| Crystal | Symmetry | Case | Theory | Defect formation energy [eV] |
|---|---|---|---|---|
| Ag2Na2Se4Th | C2/m | neutral Ag vacancy (V(Ag)), Ag-rich conditions | ML-DFT (r2SCAN) | 0.79 |